Approximate values from a learned model for known or invented materials.

According to ML-r2SCAN, the (043) surface of Ca4La2In3As9Ir12 [#8] has a work function φ of 4.0 eV.